Surrogate-model predictions

Nb3Al2C(100) with a ScS(100) overlayer by surrogate r²SCAN+rVV10 => work of separation (WoS) 2.12 J/m2
Pnma SrCaSi(001) on P212121 ZnO2H2(010) by surrogate r²SCAN+rVV10 => work of separation (WoS) 2.11 J/m2